# Estimates from a network trained on simulations

According to ML-r²SCAN, SrBPO5 [P3_221] has a mean lattice thermal conductivity with one isotope of each element at 300 K by the Boltzmann equation in r2SCAN of 2.62 W/(m K).

According to ML-RPBE, the (10-1) surface of LuPuB3 [C2/m] has an adsorption energy of H by RPBE of -0.86 eV.

According to ML-r2SCAN+rVV10, HfSiS/1L SnSe2 has a unrelaxed work of separation of 0.26 J/m².

At the ML-r2SCAN with HSE06 band edges level, a NiP contact on Si(111), with Se segregation (remark: this method failed a lab check) shows an electron barrier of 0.35 eV.

At the ML-r2SCAN+rVV10 with HSE06 band edges level, Ni(100)/1L BiOBr (remark: this method failed a lab check) shows an electron barrier of -0.50 eV.

At the ML-HSE06 level, Pb(SbO4)Cl [Pnma] shows an electronic permittivity of 3.93.

According to ML-r²SCAN, K2Mg3Be3Si6Se19 [Ibam] has an energy of formation of -0.87 eV/atom.

According to ML-r²SCAN, GdY(PO4)2 [P2_1] has a hole mass of 6.2 m_e.

At the ML-r²SCAN level, the (10-14) face of LaTi2Ni9 [R-3m] shows a surface energy of 2.00 J/m2.

According to ML-r2SCAN with HSE06's shift, a-Si0.64Ca0.36O1.34N0.2 (remark: a learned potential made the glass; this method failed a lab check) has a predicted Tauc gap of 5.83 eV.

At the ML-r²SCAN level, a neutral vacancy on the silver sublattice in Ag2PdO2 [Immm] (Ag-rich limit) shows a defect formation energy of 0.49 eV.

At the ML-r²SCAN level, the (10-10) face of Zr36InSi17C18 [P-6m2] shows a surface energy of 1.82 J/m2.